| Compound | Symmetry | Method | Predicted band-gap energy [eV] |
|---|---|---|---|
| LiCu$_{2}$S$_{2}$ | P$\bar{3}$m1 | ML-HSE06 | 0.00 |
| NaAuHfO$_{3}$ | Amm2 | ML-HSE06 | 2.91 |
| Mg$_{7}$MnSb$_{8}$F$_{48}$ | Immm | ML-HSE06 | 2.40 |
| NaMgLaTeSe$_{2}$ | R3m | ML-HSE06 | 2.37 |